Within ML-r²SCAN, the Cu–Se antisite pair in CuSeO$_4$ (copper(II) selenate) (space group P-1, triclinic) (charge: 0) is found to have a formation energy of a pair of neighbouring anti-site defects of 3.46 eV.
Within ML-r²SCAN, the Co–Nb antisite pair in CoNbO$_4$ (space group C2/m, monoclinic) (charge: 0) is found to have a formation energy of a pair of neighbouring anti-site defects of 2.02 eV.
Te and Ba on each other's sites in Ba2TeSe (space group Cm) (charge: 0) was studied in ML-r²SCAN+rVV10, where its formation energy of a pair of neighbouring anti-site defects equals 6.86 eV.
Within ML-r²SCAN, the C–Si antisite pair in Si$_2$CO$_6$ (space group R-3, rhombohedral) (charge: 0) is found to have a formation energy of a pair of neighbouring anti-site defects of 4.12 eV.